amorphous molybdenum-boron (87 at.% Mo and 13 at.% B) was studied in ML-DFT (r2SCAN) (remark: a learned potential made the glass), where its formation energy relative to the pure elements equals 0.22 eV/atom.
the (001) Cu2CeSr2S5 surface in No. 14 was studied in ML-r2SCAN+rVV10, where its valence band maximum below the vacuum level equals 4.59 eV.